{"formula": "MgIn on Ga2AsSb(001)", "xc": "ML-r²SCAN with HSE06 band edges", "remark": "this method failed a lab check", "n-type Schottky barrier height [eV]": -0.01}
{"formula": "In0.3125Al0.6875P/ZnTe on ZnTe(001)", "xc": "ML-HSE06 + SOC", "remark": "this method failed a lab check", "barrier height for electrons going from the first layer to the second layer [eV]": 0.83}
{"formula": "Fe(110) coating on Y2SiO5(−111)", "xc": "ML-r²SCAN+rVV10 with HSE06 band edges", "n-type Schottky barrier height [eV]": 2.68}
{"formula": "Al3F11", "sg": "C2/m, no. 12", "case": "F monovacancy", "xc": "ML-HSE06 hybrid DFT", "remark": "further charges may be stable", "acceptor ionization energy (-1/0) [eV]": 5.75}
{"formula": "Al2SeS5", "sg": "P1, no. 1", "xc": "ML-G0W0 with spin-orbit coupling", "estimated electronic band gap [eV]": 3.23}
{"formula": "CuMgAlO3(11-20) surface", "sg": "R3m, no. 160", "xc": "ML-r2SCAN meta-GGA", "ionization potential [eV]": 4.10}
{"formula": "MgCd4S5", "sg": "R3m", "case": "(11-20) surface", "xc": "ML-r²SCAN+rVV10", "surface energy σ [J/m2]": 0.59}
{"formula": "Ta3Al8", "sg": "C2/m, no. 12", "case": "neutral Al monovacancy, Al-rich", "xc": "ML-r2SCAN meta-GGA", "E_f [eV]": 1.82}